{"formula": "Tm2Nd2C3", "sg": "I213", "case": "temperature: 300", "xc": "ML-r²SCAN", "isotopically pure average lattice thermal conductivity at 300 K (r2SCAN, BTE) [W/m·K]": 2.16}
{"formula": "Ra2Cd(BO3)2", "sg": "C2/m", "xc": "ML-HSE06", "predicted energy band gap [eV]": 4.66}
{"formula": "calcium metaantimonate (CaSb2O6)", "sg": "Pbam", "case": "(100) face", "xc": "ML-r2SCAN+rVV10", "VBM depth below vacuum [eV]": 7.02}
{"formula": "germanium (Ge)", "sg": "P63/mmc", "case": "Pd in dilute solid solution", "xc": "ML-r²SCAN", "E_sol relative to the pure solute element [eV]": 0.34}
{"formula": "MgGa2O4", "sg": "P4122", "case": "Zn on Ga's site", "xc": "ML-r2SCAN with HSE06 band edges", "remark": "further charges may be stable", "(0/1−) defect level above the top of the valence band [eV]": 1.52}
{"formula": "interface of SrSn0.75Ti0.25O3 with KNbO3 (substrate: Ba0.5Pb0.5TiO3(001))", "xc": "an ML model of a dielectric-dependent hybrid with spin–orbit coupling", "remark": "this method failed a lab check", "valence band offset ΔEv (positive if lower in the second layer) [eV]": -0.43}
{"formula": "MgSe0.8125Te0.1875/Al0.3125Ga0.6875Sb on GaSb(001)", "xc": "ML-HSE06 with spin–orbit coupling", "remark": "this method failed a lab check", "valence band offset ΔEv (positive if lower in the second layer) [eV]": -1.92}
{"formula": "Sc5Si3–Si(111) interface, with interfacial C", "xc": "ML-r²SCAN", "interfacial energy [J/m2]": 0.60}